formula  symmetry  case  method  result
Tl$_{3}$GaSe$_{6}$  Cmc2$_{1}$  (221) slab  an ML model of the study of adsorption in HSE06+D4 (starting from r²SCAN's structures)  E$_{ads}$ of OH (HSE06+D4) 0.8 eV
Ca$_{2}$LaAl  P4mm  (001) slab  ML-RPBE  ΔE_CO* (RPBE) -1.9 eV